Machine-learning estimates, not calculations

{"formula": "AlP(110)/BaO(100) junction", "xc": "ML-estimated r²SCAN+rVV10", "work of separation [J/m²]": 0.6}
{"formula": "HfO2(010) (Pbca)/GaP(110) junction", "xc": "ML-estimated r²SCAN+rVV10", "work of separation [J/m²]": 1.4}
{"formula": "Ni3N(10-11)/LiPd(0001) junction", "xc": "ML-estimated r²SCAN+rVV10", "work of separation [J/m²]": 3}
{"formula": "YRh2(110)/PrHg(110) junction", "xc": "ML-estimated r²SCAN+rVV10", "work of separation [J/m²]": 3.1}
{"formula": "Ir2Si(100)/hexagonal NbN(10-11) junction", "xc": "ML-estimated r²SCAN+rVV10", "work of separation [J/m²]": 4.9}
{"formula": "ScAl3(111)/Bi2Te2S(0001) junction", "xc": "ML-estimated r²SCAN+rVV10", "remark": "this method failed a lab check: work of separation", "work of separation [J/m²]": 0.6}
{"formula": "Fm-3m Co2FeAl(111) on Pnma NiGe(011)", "xc": "ML-estimated r²SCAN+rVV10", "work of separation [J/m²]": 3.4}
{"formula": "Ti2InN(0001)/AlGaN2(010) [wurtzite (10-10)] junction", "xc": "ML-estimated r²SCAN+rVV10", "remark": "this method failed a lab check: work of separation", "work of separation [J/m²]": 4.1}
{"formula": "PbI2(0001)/cubic ZnS(110) junction", "xc": "ML-estimated r²SCAN+rVV10", "work of separation [J/m²]": 0.2}
{"formula": "Ag(111)/Y-terminated YB2(11−21) (aluminium diboride structure) stack", "xc": "ML-estimated r²SCAN+rVV10", "remark": "this method has passed no lab check, and failed one on pairs that react", "work of separation [J/m²]": 1.6}
{"formula": "I4/mmm Pt2Si(101) on I-4 Ti3Ge(110)", "xc": "ML-estimated r²SCAN+rVV10", "work of separation [J/m²]": 3.4}
{"formula": "AlTaO4(010)/Si2N2O(010) junction", "xc": "ML-estimated r²SCAN+rVV10", "work of separation [J/m²]": 2.9}
{"formula": "ZrB2(10-11)/HfSi(110) junction", "xc": "ML-estimated r²SCAN+rVV10", "work of separation [J/m²]": 3.1}
{"formula": "Au(111)/BaPdS2(010) junction", "xc": "ML-estimated r²SCAN+rVV10", "remark": "this method failed a lab check: work of separation", "work of separation [J/m²]": 0.9}
{"formula": "Li(100)/TbVO4(110) junction", "xc": "ML-estimated r²SCAN+rVV10", "remark": "this method failed a lab check: work of separation", "work of separation [J/m²]": 1.7}
{"formula": "TmIn3(100)/Ti2GaN(10-11) junction", "xc": "ML-estimated r²SCAN+rVV10", "work of separation [J/m²]": 2.2}